Approximate values from a learned model for real and hypothetical materials (not first-principles results).

Within ML-r²SCAN, Ta<sub>2</sub>SnB<sub>6</sub> (No. 166) is found to have an imaginary part of the interband dielectric function at 0.5 eV of 63.
La<sub>4</sub>RuTe<sub>2</sub>S (No. 10) was studied in ML-r²SCAN+rVV10, where its imaginary part of the interband dielectric function at 0.5 eV equals 23.
Within ML-r²SCAN, Cu3Al4Zn2 (C2/m) is found to have an imaginary part of the interband dielectric function at 0.5 eV of 86.
Within ML-r²SCAN, Ni<sub>3</sub>Ag<sub>4</sub> (No. 230) is found to have an imaginary part of the interband dielectric function at 0.5 eV of 68.